Provenance: each value below was estimated by a machine-learned model emulating the named method, and none was calculated or measured. Some random noise has been added.

In ML-predicted HSE06, the pairwise binding energy associated with the nearest-neighbour pair of Y at a site normally held by Si and a single H atom replacing Si in SiGe (remark: all defects neutral) is 2.22 eV.
In ML-predicted r2SCAN, the interfacial segregation energy (energy at the preferred interface site, taking the semiconductor interior as zero) associated with substitutional P where TiNi2Ga (relaxed from COD 1522461) meets Si(111) (remark: an idealized interface) is -0.34 eV.
Turning to one Pd atom in an interstitial position immediately neighbouring an extra Cr atom between lattice sites in rutile GeO2, the ML-predicted HSE06 neutral binding energy (referenced to the two isolated neutral defects, positive if pairing is favoured) amounts to 1.67 eV.
The segregation energy (best interface site versus semiconductor bulk, negative values favour pile-up) that ML-predicted r2SCAN assigns to substitutional Mg on the Si site sitting between the Nb3In film and the Si(111) surface (remark: an idealized interface) is -3.5 eV.
In this work, the film-substrate work of separation (including relaxation, with the impurity remaining on the surface where it is more stable) for Ag(111) in contact with Ca-ended orthorhombic perovskite-type CaTiO3(010) across an interface containing 6.9 C atoms per square nanometre (remark: this method failed a lab check: a work of adhesion's change between two substrates) at the ML-predicted r2SCAN+rVV10 level is about 1.07 J/m².
For an overlayer of Ta(110) on Al-ended Ti2AlN(0001) (211 MAX structure) with 6.5 atoms of Cl per square nanometre at the buried interface (remark: not checked against measurements), the work of adhesion (energy per area to part the interface into relaxed surfaces, leaving the impurity where the energy is lower) at the ML-predicted r2SCAN level of theory is 0.1 J/m².
In the ML-predicted HSE06 description of the vacancy-dopant cluster AlV in silicon with an interstitial Mo atom attached, the trapping energy (energy released when the neutral cluster binds one more neutral interstitial) is 2.77 eV.
For one Pt atom in an interstitial position at an interface site in the Fe3Si/Si(111) stack (remark: an idealized interface), we find the ML-predicted r2SCAN segregation energy (final minus initial energy as the dopant leaves the semiconductor interior for the best interface site) to be -2.57 eV.
Modelling one Pd atom in an interstitial position directly beside Cl substituting for C in SiC (P63mc) with ML-predicted HSE06, one finds that the pair stabilization energy (energy saved by combining two neutral defects into a neutral complex) is about 2.45 eV.
This section concerns interstitial Zn next to Pd at a site normally held by Ge in SiGe, ordered as zinc blende (the real alloy is random), whose defect binding energy (pair and separate parts all uncharged, positive means bound) in ML-predicted HSE06 is 2.1 eV.
For an extra S atom between lattice sites at the buried interface of Mo3Si-covered Si(110) (remark: an idealized interface), the energy of segregation (dopant at the optimal interface site minus dopant in the semiconductor) expected from ML-predicted r2SCAN is -2.3 eV.
For the nearest-neighbour configuration of Fe substituting for Zn and As at a site normally held by Zn in zinc-blende ZnSe, the neutral-pair binding energy (positive when the pair is more stable than its separate neutral parts) expected from ML-predicted HSE06 is about 0.9 eV.
Based on ML-predicted HSE06, the pair binding strength (energy by which the neutral pair lies below its separate neutral constituents) for the nearest-neighbour configuration of an empty Ga lattice site and one Hf atom in place of a host In atom in InGaAs2 (P-4m2) is estimated at 0.76 eV.
For Pb(001)/LaB6(111) (calcium hexaboride structure) with 1.3e15 H atoms per square centimetre between film and substrate (remark: this method has passed no lab check, and failed one on pairs that react), we find the ML-predicted r2SCAN+rVV10 work of separation (relaxed, with the impurity staying on whichever surface gives the lower energy) to be about 0.16 J/m².
Question: For a single As atom replacing Ge with a substitutional Si atom as its nearest neighbour in germanium, what is the pair stabilization energy (energy saved by combining two neutral defects into a neutral complex) in ML-predicted HSE06? Answer: about 0.3 eV.
